# Values estimated by a neural network (not calculations)

1. NiO (P6<sub>3</sub>/mmc), Ni–O antisite pair, charge: 0: ML-r2SCAN energy required to interchange two atoms on nearby lattice sites 11.89 eV
2. ErFeIr (Imma), Fe and Ir on each other's sites, charge: 0: ML-r2SCAN energy required to interchange two atoms on nearby lattice sites 0.54 eV
3. Cs2SiTe2S (R3), Cs and Si on each other's sites, charge: 0: ML-r2SCAN energy required to interchange two atoms on nearby lattice sites 2.85 eV
4. MgZr<sub>6</sub>GaSi<sub>2</sub>Mo<sub>6</sub> (R-3m), Zr–Mo antisite pair, charge: 0: ML-r2SCAN energy required to interchange two atoms on nearby lattice sites 0.74 eV
5. AuSe (R-3m), Au and Se on each other's sites, charge: 0: ML-r2SCAN+rVV10 energy required to interchange two atoms on nearby lattice sites 1.59 eV
6. Ni<sub>4</sub>Sr<sub>2</sub>Sb<sub>5</sub>As<sub>3</sub> (P4/nmm), Ni–Sb antisite pair, charge: 0: ML-r2SCAN energy required to interchange two atoms on nearby lattice sites 2.12 eV
7. Co<sub>5</sub>S<sub>3</sub> (C2/c), Co–S antisite pair, charge: 0: ML-r2SCAN energy required to interchange two atoms on nearby lattice sites 3.55 eV
8. BiAsO4 (Pnna), Bi and As on each other's sites, charge: 0: ML-r2SCAN energy required to interchange two atoms on nearby lattice sites 3.04 eV
9. monoclinic BaF7Nb (P2_1/m), Nb_Ba–Ba_Nb double antisite, charge: 0: ML-r2SCAN energy required to interchange two atoms on nearby lattice sites 5.69 eV
10. Sb<sub>2</sub>As<sub>4</sub>Pd<sub>2</sub>Ru (P1), As–Pd antisite pair, charge: 0: ML-r2SCAN energy required to interchange two atoms on nearby lattice sites 1.94 eV
11. Ca<sub>4</sub>Sb<sub>2</sub>O (I4/mmm), Ca–Sb antisite pair, charge: 0: ML-r2SCAN+rVV10 energy required to interchange two atoms on nearby lattice sites 8.31 eV
12. RbPdLi<sub>2</sub>F<sub>7</sub> (C2/c), Pd–Rb antisite pair, charge: 0: ML-r2SCAN energy required to interchange two atoms on nearby lattice sites 4.13 eV
13. Bi<sub>2</sub>V<sub>9</sub>Zr<sub>6</sub>Sb (P6<sub>3</sub>/mmc), Zr–V antisite pair, charge: 0: ML-r2SCAN energy required to interchange two atoms on nearby lattice sites 1.00 eV
14. Y<sub>6</sub>Ge<sub>3</sub>S<sub>14</sub> (P3), Ge–Y antisite pair, charge: 0: ML-r2SCAN energy required to interchange two atoms on nearby lattice sites 0.98 eV
15. MgPdCo (P-62m), Co and Mg on each other's sites, charge: 0: ML-r2SCAN energy required to interchange two atoms on nearby lattice sites 0.57 eV
16. BiSr<sub>3</sub>O<sub>5</sub> (P1), Sr–Bi antisite pair, charge: 0: ML-r2SCAN+U energy required to interchange two atoms on nearby lattice sites 0.77 eV
17. PdGe (Pm-3m), Ge and Pd on each other's sites, charge: 0: ML-r2SCAN energy required to interchange two atoms on nearby lattice sites 1.03 eV
18. BiGaTeO6 (P-31c), Ga and Te on each other's sites, charge: 0: ML-r2SCAN energy required to interchange two atoms on nearby lattice sites 2.00 eV
19. Ag3Si4 (Pnma), Ag and Si on each other's sites, charge: 0: ML-r2SCAN energy required to interchange two atoms on nearby lattice sites 0.97 eV
20. triclinic Mo<sub>2</sub>Ag<sub>2</sub>O<sub>7</sub>, Ag–Mo antisite pair, charge: 0: ML-r2SCAN energy required to interchange two atoms on nearby lattice sites 3.67 eV
21. SrBi2Nb2O9 (I4/mmm), Bi and Sr on each other's sites, charge: 0: ML-r2SCAN energy required to interchange two atoms on nearby lattice sites 0.33 eV
22. TaSnGaS<sub>5</sub> (P3m1), Ga–S antisite pair, charge: 0: ML-r2SCAN energy required to interchange two atoms on nearby lattice sites 3.16 eV
23. Ba11ScFe7O24 (R3m), Ba and O on each other's sites, charge: 0: ML-r2SCAN+U energy required to interchange two atoms on nearby lattice sites 6.42 eV
24. Ge<sub>24</sub>N<sub>31</sub>H (R3m), Ge–H antisite pair, charge: 0: ML-r2SCAN energy required to interchange two atoms on nearby lattice sites 2.00 eV
25. Ag<sub>2</sub>RhBa<sub>8</sub> (C2/m), Ba–Rh antisite pair, charge: 0: ML-r2SCAN energy required to interchange two atoms on nearby lattice sites 2.20 eV
26. YTl<sub>9</sub>Te<sub>6</sub> (I4/m), Y–Tl antisite pair, charge: 0: ML-r2SCAN+rVV10 energy required to interchange two atoms on nearby lattice sites 0.64 eV
27. Zr<sub>3</sub>Ge (Pm-3n), Ge–Zr antisite pair, charge: 0: ML-r2SCAN energy required to interchange two atoms on nearby lattice sites 1.41 eV
28. TiAl<sub>3</sub>P<sub>4</sub> (Pm-3m), Al–Ti antisite pair, charge: 0: ML-r2SCAN energy required to interchange two atoms on nearby lattice sites -0.18 eV
29. VP (Cmcm), P–V antisite pair, charge: 0: ML-r2SCAN energy required to interchange two atoms on nearby lattice sites 6.28 eV
30. ordered Mg<sub>0.5</sub>Cd<sub>0.5</sub>Te (P-4m2), Cd–Mg antisite pair, charge: 0: ML-r2SCAN+rVV10 energy required to interchange two atoms on nearby lattice sites -0.01 eV
31. YAg (Pnma), Ag–Y antisite pair, charge: 0: ML-r2SCAN energy required to interchange two atoms on nearby lattice sites 2.20 eV
32. MgMn<sub>3</sub>Hf<sub>2</sub> (R-3m), Mg–Mn antisite pair, charge: 0: ML-r2SCAN energy required to interchange two atoms on nearby lattice sites 0.45 eV